# Machine-learning estimates for materials that may not exist (not first-principles results)

With ML-r²SCAN, we obtain for Sc6SeS5 (space group C2) a real part ε1 of the complex permittivity for 633 nm light of -6.4.

Calculations on CuNp2S4 (space group Cm) with ML-r²SCAN yield a real part ε1 of the complex permittivity for 633 nm light of 7.4.

Calculations on cubic TiCu2Pd (space group Fm-3m, no. 225) with ML-r²SCAN yield a real part ε1 of the complex permittivity for 633 nm light of 2.7.

With ML-r²SCAN, we obtain for orthorhombic LaScFe3Si8Pt7 (space group Pnma, no. 62) a real part ε1 of the complex permittivity for 633 nm light of 8.1.

Calculations on Ba2Cu4Bi3As (space group P-4m2) with ML-r²SCAN yield a real part ε1 of the complex permittivity for 633 nm light of 7.3.

Calculations on tetragonal Ru5AlSi4 (space group P4/mmm, no. 123) with ML-r²SCAN yield a real part ε1 of the complex permittivity for 633 nm light of 7.2.

With ML-r²SCAN+rVV10, we obtain for Ca2NiP2 (space group C2/m) a real part ε1 of the complex permittivity for 633 nm light of 6.0.

Calculations on tetragonal La3V3As2P (space group P4mm, no. 99) with ML-r²SCAN yield a real part ε1 of the complex permittivity for 633 nm light of 4.1.

Calculations on Ca4Al4CuIrRh2 (space group P4/mmm) with ML-r²SCAN yield a real part ε1 of the complex permittivity for 633 nm light of -5.9.

Calculations on trigonal BaY2Si3Ru2 (space group P321, no. 150) with ML-r²SCAN yield a real part ε1 of the complex permittivity for 633 nm light of 3.3.

Calculations on monoclinic Th3In6GeTe5 (space group Cm, no. 8) with ML-r²SCAN+rVV10 yield a real part ε1 of the complex permittivity for 633 nm light of 5.6.

With ML-r²SCAN, we obtain for trigonal ordered Zn0.5Hg0.5Ni5Sb1.5P1.5 (space group P3m1, no. 156) a real part ε1 of the complex permittivity for 633 nm light of -3.9.

Calculations on cubic V2TiAl (space group Fm-3m, no. 225) with ML-r²SCAN yield a real part ε1 of the complex permittivity for 633 nm light of 9.8.

With ML-r²SCAN, we obtain for Cr3RuRh4 (space group I4/mmm) a real part ε1 of the complex permittivity for 633 nm light of -12.2.

With ML-r²SCAN, we obtain for cubic Pt2CuBe (space group Fm-3m, no. 225) a real part ε1 of the complex permittivity for 633 nm light of -7.4.

Calculations on tetragonal Fe5Rh2Ir (space group I4/mmm, no. 139) with ML-r²SCAN yield a real part ε1 of the complex permittivity for 633 nm light of 2.6.

Calculations on hexagonal W3ZnC2 (space group P63/mmc, no. 194) with ML-r²SCAN yield a real part ε1 of the complex permittivity for 633 nm light of 0.6.

With ML-r²SCAN, we obtain for orthorhombic Pd2HfSi (space group Cmcm, no. 63) a real part ε1 of the complex permittivity for 633 nm light of 5.6.

Calculations on NaLiYSn (space group P4/mbm) with ML-r²SCAN yield a real part ε1 of the complex permittivity for 633 nm light of 5.5.

Calculations on orthorhombic Y2Rh5Au5 (space group Pmmm, no. 47) with ML-r²SCAN yield a real part ε1 of the complex permittivity for 633 nm light of -8.5.

Calculations on tetragonal Ba2Pd3AlGe4 (space group P-4m2, no. 115) with ML-r²SCAN yield a real part ε1 of the complex permittivity for 633 nm light of -4.6.

Calculations on orthorhombic Y3Zn14In2Ge12 (space group Imma, no. 74) with ML-r²SCAN yield a real part ε1 of the complex permittivity for 633 nm light of -4.7.

Calculations on tetragonal Sr2Pd3Mg4Ge (space group P-4m2, no. 115) with ML-r²SCAN yield a real part ε1 of the complex permittivity for 633 nm light of -11.1.

Calculations on orthorhombic LaTbSi3 (space group Cmcm, no. 63) with ML-r²SCAN yield a real part ε1 of the complex permittivity for 633 nm light of -4.3.

Calculations on tetragonal AlCr2Bi (space group P42/mmc, no. 131) with ML-r²SCAN yield a real part ε1 of the complex permittivity for 633 nm light of 4.3.

With ML-r²SCAN, we obtain for Ba3ThMg4 (space group P4/mmm) a real part ε1 of the complex permittivity for 633 nm light of -3.6.

Calculations on monoclinic Y2Pt2In3 (space group C2/m, no. 12) with ML-r²SCAN yield a real part ε1 of the complex permittivity for 633 nm light of -4.9.

Calculations on orthorhombic Y2TiRhCu2Al3 (space group Amm2, no. 38) with ML-r²SCAN yield a real part ε1 of the complex permittivity for 633 nm light of -1.6.

With ML-r²SCAN, we obtain for tetragonal Fe4Ir5Cu (space group P4/mmm, no. 123) a real part ε1 of the complex permittivity for 633 nm light of -0.4.

Calculations on trigonal MgTi5MnCrCo6 (space group P3, no. 143) with ML-r²SCAN yield a real part ε1 of the complex permittivity for 633 nm light of 14.0.

Calculations on cubic Sc2NiPd (space group Fm-3m, no. 225) with ML-r²SCAN yield a real part ε1 of the complex permittivity for 633 nm light of -2.9.

Calculations on orthorhombic CoZn2V (space group Ibca, no. 73) with ML-r²SCAN yield a real part ε1 of the complex permittivity for 633 nm light of 4.5.